Estimates, from a fitted model

For each compound: ML-estimated bulk modulus [GPa]; ML-estimated Debye temperature [kelvin]; ML-estimated thermal conductivity λ [W m⁻¹ K⁻¹]; ML-estimated tensile modulus [gigapascals]
Ni3Rh = 201 428 86 224
Sc12Se = 59 354 6.4 88
YRhO3 = 195 472 5.5 216
K0.98Cs1.02CoC2O6 = 38.4 296 1.68 46.6
Zr3GeC2 = 177 560 27.0 282
Ni2AlC = 173 447 25.6 188
K2Mn3V2TiO11 = 79 424 1.86 92
Li4InTe2PS4 = 31.5 235 1.42 34.1
Hf2GeC = 190 376 26.7 247
Ga4N = 77 320 14.4 119
Mg2O = 85 621 59 122
Y2SnC = 86 334 16.4 125
Gd0.92Eu0.08Pd3B0.44 = 145 248 16.0 127
Mn3Ga7 = 88 357 12.6 142
Tl2As4S9 = 18.7 174 1.07 26.4
LaOsBr4 = 24.8 139 0.81 26.9